Within ML-r2SCAN with HSE06's shift, melt-quenched amorphous As29Ni50Te21 (remark: a learned potential made the glass; this method failed a lab check) is found to have an estimated Tauc gap of 1.89 eV.

melt-quenched amorphous 68.8SiO2-15B2O3-10Na2O-6.2ZrO2 (mol%) was studied in ML-r2SCAN with HSE06's shift (remark: a learned potential made the glass; this method failed a lab check), where its estimated Tauc gap equals 6.24 eV.